Estimated by a model fitted to DFT

4H-carborundum, interstitial vanadium diffusion, singly positive by ML-r2SCAN meta-GGA -> migration barrier 2.99 eV